These calculated values have been blurred a little, so none is exact.

We consider a Ga$_{0.9375}$Al$_{0.0625}$As/AlAs heterostructure, pseudomorphic on AlAs$_{0.875}$Sb$_{0.125}$(001), for which the approximate HSE06+SOC CBM of AlAs relative to Al$_{0.0625}$Ga$_{0.9375}$As is 0.23 eV.
The short answer is that the approximate r2SCAN meta-GGA Gibbs energy of GB segregation for Rh in Ni at 850 K is -0.1 eV.
The short answer is that the approximate HSE06 hybrid DFT association energy (energy cost of separating the pair) for neutral pair from neutral constituents for N on O's site next to Y on Al's site in α-Al2O3 (R-3c) is -0.2 eV.
If you need the association energy (energy cost of separating the pair) for neutral pair from neutral constituents for a pair made of Be on the Si site and Al on the Si site (Be$_{\mathrm{Si}}$–Al$_{\mathrm{Si}}$) in 4H-CSi (P6$_3$mc), approximate HSE06 hybrid DFT gives 0.14 eV.
Evaluating the transition level (-1/-3) below E$_c$ for a pair made of an O vacancy defect and Ge on the La site (Vac$_{\mathrm{O}}$–Ge$_{\mathrm{La}}$) in hexagonal La$_2$O$_3$ (P$\bar{3}$m1) with approximate HSE06 hybrid DFT gives 0.61 eV.
The approximate r2SCAN+rVV10 with HSE06 band edges prediction for the Schottky barrier to the valence band of Fm-3m NdSe(100) on P-4m2 InGaAs2(001) [zincblende (100)] (remark: this method failed a lab check: a barrier's change between two metals on one substrate; 4f levels left out) is about 0.9 eV.
Note that the approximate HSE06 hybrid DFT association energy (energy cost of separating the pair) for neutral pair from neutral constituents for a pair made of a H interstitial and Sn on the In site (H$_{\mathrm{i}}$–Sn$_{\mathrm{In}}$) in GaInO$_4$Zn (P2/m, ordered alloy) is about -0.28 eV.
According to approximate r2SCAN (VASP, relaxed, k points: 4, spin orbit: False), the segregation energy relative to the bulk for sample 3 of Si$_{0.5}$Ge$_{0.5}$ contacted by amorphous Ni$_{0.50}$(Si,Ge)0.50 with the Si atom at site 1 of plane 5 (adjacent to 2 Ge and 2 Si) replaced by In equals about -0.08 eV.
What does approximate PBE0 give for the association energy (energy cost of separating the pair) for Ge$_{\mathrm{Al}}^{-3}$ + La$_{\mathrm{Al}}^{0}$ ⇌ (Ge$_{\mathrm{Al}}$–La$_{\mathrm{Al}}$)$^{-3}$ of a pair made of La on the Al site and Ge on the Al site (La$_{\mathrm{Al}}$–Ge$_{\mathrm{Al}}$) in alpha-Al$_2$O$_3$ (remark: some electrons of Ge_Al–La_Al(-3) may be the host's own; some electrons of Ge_Al(-3) may be the host's own)? 0.88 eV.
The donor level (+1/0) above E$_v$ obtained with approximate HSE06 hybrid DFT for C on Si's site next to S on Si's site in diamond cubic Si (Fd-3m) is 0.35 eV.
